A fitted model's guesses for known or invented materials:

ML-HSE06 + spin-orbit coupling gives InGaAs (In content 56.25%)/In0.75Al0.25As0.625P0.375, coherently strained to (001)-oriented GaAs0.4375Sb0.5625 (remark: this method failed a lab check) a ΔE_v (first layer relative to the second layer) of 0.26 eV. ML-HSE06 + spin-orbit coupling gives AlInSb (Al content 25%)/InAlAs (In content 68.75%), coherently strained to (001)-oriented InP (remark: this method failed a lab check) a ΔE_v (first layer relative to the second layer) of 1.12 eV. ML-HSE06 + spin-orbit coupling gives Al0.25Ga0.75As0.8125P0.1875/Ge, coherently strained to (001)-oriented In0.25Al0.75As0.5Sb0.5 (remark: this method failed a lab check) a ΔE_v (first layer relative to the second layer) of -0.62 eV. ML-HSE06 + spin-orbit coupling gives In0.25Ga0.75As0.1875Sb0.8125/In0.25Al0.75As0.8125Sb0.1875 on InP(001) (remark: this method failed a lab check) a ΔE_v (first layer relative to the second layer) of 0.96 eV. ML-HSE06 + spin-orbit coupling predicts that InAsP (P content 43.75%)/InAlP (In content 56.25%), coherently strained to (001)-oriented InP (remark: this method failed a lab check) has a ΔE_v (first layer relative to the second layer) of 0.43 eV. ML-HSE06 + spin-orbit coupling predicts that Ge/ZnSSe (Se content 62.5%), coherently strained to (001)-oriented Si0.21875Ge0.78125 (remark: this method failed a lab check) has a ΔE_v (first layer relative to the second layer) of 1.62 eV. ML-HSE06 + spin-orbit coupling predicts that ZnSeTe (Te content 50%)/Al0.25Ga0.75As0.25Sb0.75, coherently strained to (001)-oriented InP (remark: this method failed a lab check) has a ΔE_v (first layer relative to the second layer) of -0.96 eV. ML-HSE06 + spin-orbit coupling predicts that CdSTe (Te content 43.75%)/InAsP (P content 87.5%), coherently strained to (001)-oriented InP (remark: this method failed a lab check) has a ΔE_v (first layer relative to the second layer) of 0.06 eV. ML-HSE06 + spin-orbit coupling gives In0.0625Al0.6875Ga0.25As0.75Sb0.25/AlAs0.5625Sb0.4375 on InP(001) (remark: this method failed a lab check) a ΔE_v (first layer relative to the second layer) of 0.05 eV. ML-HSE06 + spin-orbit coupling predicts that InGaAs (In content 93.75%)/In0.5Ga0.5As0.3125P0.6875, coherently strained to (110)-oriented InP (remark: this method failed a lab check) has a ΔE_v (first layer relative to the second layer) of 0.36 eV. ML-HSE06 + spin-orbit coupling predicts that InGaN (In content 18.75%)/In0.0625Al0.8125Ga0.125N, coherently strained to (0001)-oriented Cd0.125Zn0.875O (remark: this method failed a lab check) has a ΔE_v (first layer relative to the second layer) of 0.45 eV. ML-HSE06 + spin-orbit coupling predicts that InAsP (P content 62.5%)/GaAsSb (Sb content 87.5%), coherently strained to (001)-oriented InAs (remark: this method failed a lab check) has a ΔE_v (first layer relative to the second layer) of -0.69 eV.